Surrogate-model predictions

{"compound": "MgO", "space_group": "Fm-3m, #225", "system": "vacancy on the oxygen sublattice adjacent to calcium on the magnesium site", "method": "ML-HSE06 hybrid DFT", "pair binding energy (> 0 is attractive) for (Ca_Mg-V_O)¹⁺ formed from Ca_Mg⁰ + V_O¹⁺ [eV]": 0.13}
{"compound": "wurtzite GaN", "space_group": "P6_3mc, #186", "system": "nickel interstitial adjacent to yttrium on the gallium site", "method": "estimated HSE06 hybrid DFT", "pair binding energy (> 0 is attractive) for Fermi energy at mid-gap [eV]": 0.2}
{"compound": "monoclinic HfO2", "space_group": "P2_1/c, #14", "system": "manganese interstitial adjacent to arsenic on the hafnium site", "method": "estimated HSE06 hybrid DFT", "pair binding energy (> 0 is attractive) for (As_Hf-Mn_i)¹⁻ formed from As_Hf¹⁻ + Mn_i⁰ [eV]": 1.04}
{"compound": "bromellite (BeO)", "system": "vacancy on the oxygen sublattice adjacent to nitrogen on the oxygen site", "method": "estimated HSE06 hybrid DFT", "pair binding energy (> 0 is attractive) for (N_O-V_O)¹⁺ formed from N_O¹⁻ + V_O²⁺ [eV]": 1.73}